Neural-network predictions (not simulated directly).

* CuPtNi2 (space group I4/mmm, no. 139): ML-DFT (r2SCAN) shear modulus 80 GPa
* V3InO9 (space group P21/m, no. 11), In diffusion via vacancies, ion charge: 3, path: the easiest: ML-r²SCAN on a learned potential's paths migration barrier 1.98 eV
* Te6H3N3O2S (space group P21/c): ML-r²SCAN+rVV10 electron effective mass 0.68 m_e
* RuRhWAu4 (space group Pm): ML-r²SCAN, quasi-harmonic to first order mean linear thermal expansion at 300 K by r2SCAN 12.0 10⁻⁶/K
* cubic RbF(100)/monoclinic Ga4GeO8(001) interface, coincidence cell 2: ML-r²SCAN+rVV10 with HSE06 band edges valence offset (film less substrate) 0.01 eV
* RhPtCuAl (space group Cmce): ML-DFT (r2SCAN) bulk modulus 211 GPa
* Sr2La4CuPtO10 (space group Cmmm): ML-r²SCAN and HSE06 electronic permittivity 4.52
* Ni5Sr2Ba3O10 (space group C2/m, no. 12): ML-HSE06, on the structure from r²SCAN+U electronic permittivity 4.20
* a-Sr0.6Ga0.4O1.2 deposited on 4H-SiC: ML-r²SCAN with hybrid band edges (remark: a learned potential made the glass; this method failed a lab check) electron barrier -0.32 eV
* RbK2LaP2 (space group P-1), at 300 K: ML-DFT (r2SCAN) isotopically pure lattice thermal conductivity 0.79 W/(m K)
* CsCl-type ThTe(110)/perovskite YCrO3(001) contact: ML-r²SCAN+rVV10 with HSE06 band edges (remark: this method failed a lab check) electron barrier 1.44 eV
* ScSi3 (space group R-3m, no. 166), Si_Sc–Sc_Si double antisite, charge: 0: ML-DFT (r2SCAN) energy to exchange two nearby atoms 2.54 eV